Machine-learning estimates, not calculations

At the estimated HSE06 level, In occupying one Ge site directly beside the Pd-on-Ge substitution in zinc-blende SiGe (an ordered alloy) shows a fixed-charge binding energy (q = -2) of -0.08 eV.

At the ML-predicted HSE06 level, the nearest-neighbour configuration of one Ga atom in place of a host Ge atom and interstitial Cu in diamond-cubic Ge shows a binding energy with the Fermi level at the conduction band's bottom of 0.41 eV.

At the surrogate HSE06 level, the Ca_In-Zr_In pair in bixbyite In2O3 shows an association energy for Ca_In(0) + Zr_In(+1) → Ca_In–Zr_In(+1) of 0.25 eV.

At the ML-predicted HSE06 level, the C_i-Cu_i complex in diamond shows a fixed-charge binding energy (q = +1) of 2.21 eV.

According to estimated HSE06, interstitial K in the first coordination shell of Cl substituting for O in α-Al2O3 in R-3c has an association energy for Cl_O(+1) + K_i(+1) → Cl_O–K_i(+2) of -0.18 eV.

According to surrogate HSE06, C on Se's site next to F on Se's site in bulk 2H-WSe2 has a E_B (neutral) of 1.11 eV.

According to ML-HSE06, a single Cr interstitial next to substitutional O on the As site in zinc-blende GaAs in F-43m has an energy lowering upon pairing, O_As(+1) + Cr_i(0) → O_As–Cr_i(+1) of 0.93 eV.

At the ML-estimated HSE06 level, a complex of Al in place of one Hf atom and a vacant Hf site in HfO2 in Pca21 shows a binding energy for Al_Hf(-1) + v_Hf(0) → Al_Hf–v_Hf(-1) of 0.91 eV.

According to ML-predicted HSE06, Si on S's site next to Sn on Zn's site in zinc-blende ZnS has a binding energy when E_F lies at the conduction band's bottom of 0.83 eV.

According to ML-predicted HSE06, the V_Si-Cr_i complex in β-SiC has a binding energy with the Fermi level at the valence band's top of 3.24 eV.

According to ML-HSE06, a nearest-neighbor pair of a N_As substitution and Br in place of one As atom in zinc-blende BAs has a pair binding energy at total charge +2 of 0.25 eV.

According to estimated HSE06, substitutional P on the Si site in the first coordination shell of one Ag atom in place of a host Si atom in beta-Si3N4 in P63/m has an association energy for Ag_Si(-1) + P_Si(+1) → Ag_Si–P_Si(0) of 1.17 eV.

According to ML-estimated HSE06, the 1NN complex of the Be interstitial with Ge occupying one B site in c-BN has a complex binding energy for total charge +1 of 1.08 eV.

At the estimated HSE06 level, substitutional scandium on the zinc sublattice next to a missing oxygen atom in wurtzite ZnO in P63mc shows an energy lowering upon pairing, Sc_Zn(+1) + v_O(+2) → Sc_Zn–v_O(+3) of -1.25 eV.

According to surrogate HSE06, nitrogen replacing an oxygen atom paired with interstitial carbon in Hf0.5Zr0.5O2 in hafnia's polar orthorhombic form, with Hf and Zr in alternate (001) planes has a binding energy associated with N_O(+3) + C_i(+4) → N_O–C_i(+7) of -0.98 eV.

At the ML-HSE06 level, Be on In's site next to K on In's site in In0.5Ga0.5As, with In and Ga in alternate (001) planes (the real alloy is mostly random) shows a binding energy at E_F = the valence band's top of 0.62 eV.